Machine-learned estimates follow: all values approximate what the named method would give, and none is a calculation or measurement. Some random noise has been added.

For substitutional Be on the Ge site at the Ge(110) face beneath a layer of NiSi2 (fluorite type) (remark: an idealized interface), the segregation energy (best interface site versus semiconductor bulk, negative values favour pile-up) at the ML-predicted r2SCAN level of theory is -0.5 eV.
If ML-predicted r2SCAN is used for substitutional Be on the Ge site at the buried interface of Ru-covered Ge(110) (remark: an idealized interface), the resulting segregation energy per atom (most stable interface position minus a position inside the semiconductor) is about -0.75 eV.
The predicted segregation energy (minimum dopant energy over interface sites minus its energy within the semiconductor) for a single Na interstitial at the interface of Si(111) with an overlayer of Rh (fcc) (remark: an idealized interface), using ML-predicted r2SCAN, is about -2.5 eV.
In the case of the LaSi2 (ThSi2 type)/SiGe(110) interface with N occupying one Si site (remark: an idealized interface), the segregation energy (final minus initial energy as the dopant leaves the semiconductor interior for the best interface site) from ML-predicted r2SCAN is -4.1 eV.
When one P atom in place of a host Si atom where Re (hcp) meets SiGe(001) (remark: an idealized interface) is treated with ML-predicted r2SCAN, the solute segregation energy (energy with the dopant at its preferred interface site less that with it in the semiconductor) is about -1.48 eV.
This section concerns the Mg-on-Si substitution located at the Si(001)/TiIr boundary (remark: an idealized interface), whose interfacial dopant segregation energy in ML-predicted r2SCAN is -2.41 eV.
ML-predicted r2SCAN predicts the best-site segregation energy (interface minus semiconductor interior) for Be on the Si sublattice in the interfacial region of PtTe2/Si(110) (remark: an idealized interface) to be about -1.6 eV.
With ML-predicted r2SCAN, the best-site segregation energy for interstitial Nb located at the Si(110)/ZrSi2 boundary (remark: an idealized interface) is about -2.26 eV.
ML-predicted r2SCAN predicts the interface segregation energy (referenced to the dopant inside the semiconductor, negative if the best interface site attracts it) for the P-on-Ge substitution located at the Ge(001)/NiGa (CsCl type) boundary (remark: an idealized interface) to be -1.3 eV.
In ML-predicted r2SCAN, the interfacial segregation energy (energy at the preferred interface site, taking the semiconductor interior as zero) associated with substitutional Ge on the Si site at an interface site in the TiB/Si(110) stack (remark: an idealized interface) is 0.1 eV.
We consider interstitial O at the interface of Si(001) with an overlayer of amorphous Sc0.8Y0.2O1.5 (remark: an idealized interface; a learned potential made the glass), for which the ML-predicted r2SCAN segregation energy per dopant atom is -1.34 eV.
The interfacial segregation energy (energy at the preferred interface site, taking the semiconductor interior as zero) for a substitutional Sb atom at an interface site in the Cr (bcc)/Ge(001) stack (remark: an idealized interface), according to ML-predicted r2SCAN, is about -1.59 eV.
What does ML-predicted r2SCAN give for the best-site segregation energy of an interface between Nb2AlC and Ge(110) containing Se substituting for Ge (remark: an idealized interface)? -2.6 eV.
System: an interface between VCoSi and Si(111) containing an interstitial Au atom (remark: an idealized interface); functional: ML-predicted r2SCAN; best-site segregation energy: -2.10 eV.
With exchange and correlation described by ML-predicted r2SCAN, the best-site segregation energy for the TaGe2/Si(110) interface with an extra F atom between lattice sites (remark: an idealized interface) is about -1.31 eV.
For the interfacial segregation energy for B at an interstitial site at the Hf/Si(001) interface (remark: an idealized interface), the ML-predicted r2SCAN value is about -4.90 eV.
